Machine-learning estimates, not calculations

film of Ni3P(110) on rhombohedral GeTe(11-20) by ML-predicted r²SCAN+rVV10 (remark: this method failed a lab check: work of separation) -> work of separation 1.48 J/m²
film of Ti9Se2(100) on MnIr(110) by ML-predicted r²SCAN+rVV10 -> work of separation 4.53 J/m²
film of CuAu(110) on Sm2O2Te(103) by ML-predicted r²SCAN+rVV10 (remark: this method failed a lab check: work of separation) -> work of separation 1.23 J/m²
film of Pd(100) on NiSb(0001) by ML-predicted r²SCAN+rVV10 -> work of separation 3.63 J/m²
Ir(001) on YOF(0001) (rhombohedral oxyfluoride structure) by ML-predicted r²SCAN+rVV10 (remark: this method failed a lab check: a work of adhesion's change between two substrates) -> work of separation 0.56 J/m²
film of Ta(110) on NbAu2(10-10) by ML-predicted r²SCAN+rVV10 -> work of separation 5.06 J/m²
film of YGa2(10-11) on Bi2SiO5(110) by ML-predicted r²SCAN+rVV10 (remark: this method failed a lab check: work of separation) -> work of separation 2.35 J/m²
Fm-3m YB12(110) on Pca21 HfO2(110) by ML-predicted r²SCAN+rVV10 (remark: this method failed a lab check: work of separation) -> work of separation 2.85 J/m²
film of Re(0001) on CuSbS2(001) by ML-predicted r²SCAN+rVV10 (remark: this method failed a lab check: work of separation) -> work of separation 2.46 J/m²
Pnnm NiSb2(010) on Pm-3m TiRe(110) by ML-predicted r²SCAN+rVV10 -> work of separation 2.69 J/m²
film of RhSi(110) on HfSiO4(100) by ML-predicted r²SCAN+rVV10 (remark: this method failed a lab check: work of separation) -> work of separation 0.81 J/m²
film of Au(100) on V3Sb(111) by ML-predicted r²SCAN+rVV10 -> work of separation 3.32 J/m²
Pm-3m LaSn3(110) on P42/mnm MgSb2O6(001) by ML-predicted r²SCAN+rVV10 (remark: this method failed a lab check: work of separation) -> work of separation 3.13 J/m²
film of YB2(11-20) on WC(10-10) by ML-predicted r²SCAN+rVV10 -> work of separation 3.77 J/m²
P63/mmc RhTe(10-10) on Fm-3m Rb2Se(110) by ML-predicted r²SCAN+rVV10 (remark: this method failed a lab check: work of separation) -> work of separation 0.55 J/m²
Pnma HfSi(001) on P-421m AgYTe2(100) by ML-predicted r²SCAN+rVV10 (remark: this method failed a lab check: work of separation) -> work of separation 1.3 J/m²
film of TiH2(112) on Cu(111) by ML-predicted r²SCAN+rVV10 -> work of separation 2.35 J/m²
Fe2P-type Pd2Si(10−11) with a Cd(0001) overlayer by ML-predicted r²SCAN+rVV10 (remark: this method has passed no lab check, and failed one on pairs that react) -> work of separation 1.95 J/m²
film of OsP2(010) on SrAs(10-10) by ML-predicted r²SCAN+rVV10 -> work of separation 1.47 J/m²
film of Sc2Te3(001) on CdTe(110) by ML-predicted r²SCAN+rVV10 -> work of separation 0.33 J/m²
film of LaCu2(10-11) on Sr3Ti2O7(001) by ML-predicted r²SCAN+rVV10 (remark: this method failed a lab check: work of separation) -> work of separation 1.23 J/m²
film of Ta(110) on Cs2HgO2(001) by ML-predicted r²SCAN+rVV10 (remark: this method failed a lab check: work of separation) -> work of separation 0.45 J/m²
film of TaN(10-11) [P-6m2] on YPtSb(110) by ML-predicted r²SCAN+rVV10 (remark: this method failed a lab check: work of separation) -> work of separation 3.05 J/m²
film of K(110) on ZrSi2(021) by ML-predicted r²SCAN+rVV10 -> work of separation 1 J/m²